# Surrogate-model predictions for materials that may not exist (not simulated directly)

When the interface between Cr$_3$Si and BAs(001) is calculated with ML-r2SCAN, the interface energy is 2.16 J/m².

When the interface between YC$_2$ and β-Ga$_2$O$_3$(010) is calculated with ML-r2SCAN, the interface energy is -0.68 J/m².

We ran ML-r2SCAN on the interface between LaSe and GaAs(110) and found that its interface energy is 0.44 J/m².

When Au3In on ZnO(000-1) is calculated with ML-r2SCAN, the interface energy is 0.57 J/m².

We ran ML-r2SCAN on the interface between Ca$_2$N and Ge(111) and found that its interface energy is -0.14 J/m².

When Pt7Cu on AlAs(001) is calculated with ML-r2SCAN, the interface energy is -0.94 J/m².

When the interface between TaRh$_3$ and Si(001), with interfacial Er is calculated with ML-r2SCAN, the interface energy is -0.80 J/m².

We ran ML-r2SCAN on TiNi3 on Ga2AsP(110) and found that its interface energy is 1.01 J/m².

We ran ML-r2SCAN on the interface between Y$_2$Au and AlP(110) and found that its interface energy is -0.58 J/m².

When Ti3Pt5 on In2AsP(110) is calculated with ML-r2SCAN, the interface energy is 0.80 J/m².

We ran ML-r2SCAN on ZrNi on Si(110) and found that its interface energy is -0.32 J/m².

When the interface between IrSn and Ga$_2$AsP(110) is calculated with ML-r2SCAN, the interface energy is 0.72 J/m².

We ran ML-r2SCAN on CoZn13 on GaN(0001) and found that its interface energy is 1.24 J/m².

We ran ML-r2SCAN on the interface between VPd$_2$ and AlAs(001) and found that its interface energy is 0.35 J/m².

When the interface between TiAl and Ge(111) is calculated with ML-r2SCAN, the interface energy is 0.33 J/m².

When the interface between PtBi$_2$ and AlGaAs$_2$(001) is calculated with ML-r2SCAN, the interface energy is 0.84 J/m².

When the interface between V$_2$H and AlSb(001) is calculated with ML-r2SCAN, the interface energy is 1.01 J/m².

When the interface between Hf$_5$Sn$_3$ and Si(110) is calculated with ML-r2SCAN, the interface energy is 0.17 J/m².

We ran ML-r2SCAN on the interface between LaPt$_5$ and AlSb(001) and found that its interface energy is -0.37 J/m².

When Mg2La on AlP(001) is calculated with ML-r2SCAN, the interface energy is -0.50 J/m².

We ran ML-r2SCAN on the interface between NbNi$_3$ and GaSb(110) and found that its interface energy is 0.73 J/m².

When the interface between Ti$_2$In$_5$ and SiGe(001) is calculated with ML-r2SCAN, the interface energy is 0.81 J/m².

We ran ML-r2SCAN on the interface between NbAu$_2$ and SiGe(110) and found that its interface energy is 0.97 J/m².

When the interface between TiAl and Si(111), with interfacial Te is calculated with ML-r2SCAN, the interface energy is 0.63 J/m².